Estimates, from a fitted model

Columns: ML-estimated polycrystalline shear modulus [GPa]; ML-estimated thermal conductivity [W/(m K)]; ML-estimated Debye characteristic temperature [K]; ML-estimated bulk modulus [GPa]; ML-estimated formation enthalpy [eV/atom]
H<sub>2</sub>O<sub>2</sub>Sr: 19.6, 8.1, 337, 32, -2.0
Ta-Au compound TaAu<sub>2</sub> (Fd-3m, No. 227): 67, 24.0, 232, 200, -0.09
Mg<sub>2</sub>Zr<sub>0.0088</sub>Si<sub>0.4312</sub>Sn<sub>0.55</sub>Bi<sub>0.01</sub>: 38.9, 3.54, 414, 48, -0.25
Na-Rb compound Na<sub>0.9</sub>Rb<sub>0.1</sub>: 2.10, 60, 139, 6.0, 0.00
GeNTa<sub>2</sub>: 100, 26.7, 340, 250, -0.73
Rb3Al2Cl9: 5.4, 0.70, 161, 11, -2.1
S<sub>3</sub>Te: 9.9, 1.60, 175, 14, 0.00
F3I: 8.9, 1.14, 174, 13, -1.3
Ni<sub>2</sub>S<sub>2</sub>Si: 41.5, 10.6, 358, 100, -0.57
F<sub>9</sub>NaS<sub>2</sub>: 5.5, 1.06, 200, 10, -1.9
osmium carbide (OsC): 200, 78, 460, 370, 0.12
lithium zinc fluoride (LiZnF<sub>3</sub>): 38.7, 3.65, 464, 79, -2.9
strontium europium aluminum sulfide (SrEu<sub>2</sub>Al<sub>2</sub>S<sub>7</sub>): 24.5, 1.28, 273, 52, -1.9
aluminum niobium boride (AlNbB): 136, 39.2, 643, 190, -0.60
lithium silver iron fluoride (Li<sub>0.5</sub>Ag<sub>0.5</sub>FeF<sub>4</sub>): 25.3, 1.99, 353, 65, -2.4
potassium iron cobalt arsenide (KFe<sub>1.91</sub>Co<sub>0.09</sub>As<sub>2</sub>) (I4/mmm, No. 139): 22.8, 2.69, 230, 42, -0.37
Tm-Pt-Ni compound Tm<sub>4</sub>PtNi: 28.1, 2.35, 201, 79, -0.72
Cr<sub>1.25</sub>As<sub>0.75</sub>O<sub>3</sub>: 53, 3.84, 458, 90, -2.0
Ta-Al-Ga-Ni compound Ta<sub>0.08</sub>Al<sub>0.836</sub>Ga<sub>0.044</sub>Ni<sub>3.04</sub>: 81, 20.7, 460, 180, -0.39
Mg<sub>2</sub>Ge<sub>0.79</sub>Sn<sub>0.2</sub>Sb<sub>0.0099</sub>Cl<sub>0.0001</sub>: 42.8, 3.72, 445, 51, -0.35
Ta-V compound Ta<sub>4</sub>V: 63, 31.3, 254, 180, -0.01
Mo<sub>2</sub>GeC<sub>0.2</sub>N<sub>0.8</sub>: 111, 13.9, 438, 250, -0.26
Sm2Y3Fe4O13: 79, 3.87, 493, 170, -2.9
bismuth oxide (Bi<sub>0.9</sub>O<sub>0.1</sub>): 14.4, 6.7, 115, 42, -0.14